Machine-learning estimates, not calculations

[surrogate HSE06] orthorhombic HfO2 (Pca21, #29), indium–lithium defect pair (In_Hf–Li_i): association energy (> 0 is attractive) for In_Hf (q = -1) + Li_i (q = +1) ⇌ (In_Hf-Li_i) (q = 0) = 0.43 eV